Surrogate-model predictions for real and hypothetical materials (not simulated directly)

ML-HSE06 with spin–orbit coupling run on Al0.0625In0.9375P/Ga0.625In0.375P heterojunction on InAs0.025P0.975(110) finished: estimated second layer's gap = 1.01 eV
ML-HSE06 with spin–orbit coupling run on Ga0.5In0.5As/Hg0.125Zn0.125Mg0.75Te heterojunction on InAs(001) finished: estimated second layer's gap = 2.05 eV
ML-HSE06 with spin–orbit coupling run on Al0.125Ga0.875P0.5Sb0.5/In0.1875Al0.375Ga0.4375P heterojunction on GaAs(001) finished: estimated second layer's gap = 1.94 eV
ML-HSE06 with spin–orbit coupling run on Zn0.75Mg0.25O/AlN heterojunction on ZnO(10−10) finished: estimated second layer's gap = 4.40 eV
ML-HSE06 with spin–orbit coupling run on Ga0.875Al0.125As/Ga0.8125In0.1875Sb heterojunction on InP(110) finished: estimated second layer's gap = 0.400 eV
ML-HSE06 with spin–orbit coupling run on Ga0.9375In0.0625As/Hg0.1875Mg0.8125S0.6875Se0.3125 heterojunction on InP(001) finished: estimated second layer's gap = 2.71 eV
ML-HSE06 with spin–orbit coupling run on Al0.3125In0.6875As/Cd0.875Hg0.125S heterojunction on GaAs0.0625Sb0.9375(001) finished: estimated second layer's gap = 1.60 eV
ML-HSE06 with spin–orbit coupling run on In0.375Al0.5625Ga0.0625P/GaSb0.25P0.75 heterojunction on Si0.5Ge0.5(001) finished: estimated second layer's gap = 1.48 eV
ML-HSE06 with spin–orbit coupling run on In0.125Al0.4375Ga0.4375Sb/InSb0.125P0.875 heterojunction on InP(001) finished: estimated second layer's gap = 0.93 eV
ML-HSE06 with spin–orbit coupling run on Al0.9375Ga0.0625P0.75Sb0.25/GaP0.9375As0.0625 heterojunction on GaAs(110) finished: estimated second layer's gap = 1.68 eV
ML-HSE06 with spin–orbit coupling run on Hg0.1875Mg0.8125Se/In0.4375Al0.4375Ga0.125As on GaSb(001) finished: estimated second layer's gap = 0.84 eV
ML-HSE06 with spin–orbit coupling run on AlP0.625As0.375/Ga0.5625In0.4375As heterojunction on Ge(110) finished: estimated second layer's gap = 0.80 eV
ML-HSE06 with spin–orbit coupling run on InP/GaAs0.375Sb0.625 on In0.8125Al0.1875As(001) finished: estimated second layer's gap = 0.487 eV
ML-HSE06 with spin–orbit coupling run on Ge0.125Si0.875/Ga0.8125Al0.1875As heterojunction on Si(001) finished: estimated second layer's gap = 1.19 eV
ML-HSE06 with spin–orbit coupling run on In0.1875Ga0.8125As0.75Sb0.25/In0.1875Al0.25Ga0.5625As heterojunction on GaAs(110) finished: estimated second layer's gap = 1.46 eV
ML-HSE06 with spin–orbit coupling run on InAs0.9375P0.0625/GaAs0.75Sb0.25 on InP(001) finished: estimated second layer's gap = 0.588 eV
ML-HSE06 with spin–orbit coupling run on GaSb/In0.125Al0.8125Ga0.0625Sb heterojunction on InP(001) finished: estimated second layer's gap = 0.94 eV
ML-HSE06 with spin–orbit coupling run on Ga0.8125Al0.1875As/MgS heterojunction on In0.125Al0.875As(110) finished: estimated second layer's gap = 4.34 eV
ML-HSE06 with spin–orbit coupling run on Cd0.5625Zn0.4375Se/Cd0.3125Mg0.6875S0.0625Se0.9375 heterojunction on InP(001) finished: estimated second layer's gap = 2.72 eV
ML-HSE06 with spin–orbit coupling run on GaSb0.4375As0.5625/AlSb0.125As0.875 heterojunction on GaAs(110) finished: estimated second layer's gap = 1.52 eV
ML-HSE06 with spin–orbit coupling run on In0.5Ga0.5As0.5P0.5/Al0.25Ga0.75As on InP(001) finished: estimated second layer's gap = 0.99 eV
ML-HSE06 with spin–orbit coupling run on Al0.875In0.125N/In0.1875Al0.125Ga0.6875N heterojunction on In0.125Ga0.875N(0001) finished: estimated second layer's gap = 2.75 eV
ML-HSE06 with spin–orbit coupling run on InAs/InP0.375As0.625 heterojunction on InAs0.625P0.375(001) finished: estimated second layer's gap = 0.67 eV
ML-HSE06 with spin–orbit coupling run on Al0.375In0.625P/Ga0.3125In0.6875As heterojunction on AlAs0.9375P0.0625(001) finished: estimated second layer's gap = 0.522 eV